A fitted model's guesses for materials that may not exist (not simulated directly)

When Ba3SrNi2 (P-42m) is calculated with ML-r²SCAN+rVV10, the shear modulus is 7.0 GPa.